- Y3Ni3Zn in Cmcm, no. 63: ML-r2SCAN elastic constant (C13) 76 GPa
- BiBr3 in Cm: ML-r2SCAN+rVV10 elastic constant (C13) 7 GPa